Approximate values: calculated results with some random noise added.

Next is a Mg–Sn defect pair (MgZn–SnZn) in ZnO, where approximate DFT-r2SCAN puts the (+1/+2) thermodynamic transition level above the valence band edge at 0.6 eV.
For Ge on Al's site next to Zr on Al's site in α-Al2O3 (R-3c), we find the approximate DFT-HSE06 (0/+2) thermodynamic transition level above the valence band edge to be 4.50 eV.
We report the approximate DFT-r2SCAN (-1/0) thermodynamic transition level above the valence band edge for Si on Ga's site next to a vacancy of Ga in wurtzite GaN (P63mc) as about 1.2 eV.
For an Al–vacancy defect pair (AlZn–VZn) in zinc-blende ZnS (F-43m, #216) (remark: the host may rearrange around Al_Zn–v_Zn(+1)), the approximate DFT-r2SCAN (-1/+1) thermodynamic transition level above the valence band edge is -0.31 eV.
The predicted (-2/0) thermodynamic transition level above the valence band edge for a N–N defect pair (NO–NO) in theta-Al2O3 (C2/m, #12), using approximate DFT-r2SCAN, is 2.92 eV.
Within the approximate DFT-HSE06 approximation, the (+2/+3) thermodynamic transition level above the valence band edge for a N–Zn defect pair (NO–ZnAl) in alpha-Al2O3 (R-3c, #167) (remark: the host may rearrange around N_O–Zn_Al(+3)) takes the value 1.10 eV.
The (+1/+2) thermodynamic transition level above the valence band edge that approximate DFT-HSE06 assigns to B on Al's site next to Hf on Al's site in wurtzite AlN (P63mc) is -0.2 eV.
With the approximate PBE0 functional, the (+1/+3) thermodynamic transition level above the valence band edge for a N–F defect pair (N_O–F_i) in bixbyite In2O3 (Ia-3, #206) (remark: N_O–F_i(+3) can rearrange into a lower defect; N_O–F_i(+3) is lower with its parts further apart; N_O–F_i(+1) can rearrange into a lower defect; the host may rearrange around N_O–F_i(+1); N_O–F_i can rearrange into a lower defect) works out to 1.39 eV.
When a native C interstitial (C_i) in diamond (C) is treated with approximate DFT-HSE06, the (-2/-1) thermodynamic transition level above the valence band edge is 5.1 eV.
The value we adopt for the approximate DFT-r2SCAN (0/+2) thermodynamic transition level above the valence band edge of N on O's site next to interstitial H in rhombohedral LaAlO3 (R-3c) (remark: the host may rearrange around N_O–H_i(+2)) is about 0.24 eV.
The approximate DFT-HSE06 prediction for the (0/+1) thermodynamic transition level above the valence band edge of a C–vacancy defect pair (CN–VN) in sinoite (Si2N2O) (remark: C_N–v_N(+1) can rearrange into a lower defect; C_N–v_N(0) can rearrange into a lower defect; C_N–v_N can rearrange into a lower defect) is about 1.7 eV.
The (-1/0) thermodynamic transition level above the valence band edge for an As–Mg defect pair (AsSi–MgSi) in α-quartz SiO2 (P3221, #154), according to approximate PBE0, is about 1.8 eV.
Based on approximate DFT-HSE06, the (0/+1) thermodynamic transition level above the valence band edge for a Sc–vacancy defect pair (ScHf–VO) in m-HfO2 is estimated at about 3.89 eV.
Density functional theory with approximate DFT-r2SCAN puts the (0/+1) thermodynamic transition level above the valence band edge for a F–vacancy defect pair (FO–VSn) in rutile SnO2 (P42/mnm, #136) (remark: the host may rearrange around F_O–v_Sn(+1); the host may rearrange around F_O–v_Sn(0); F_O–v_Sn can rearrange into a lower defect) at about 0.98 eV.
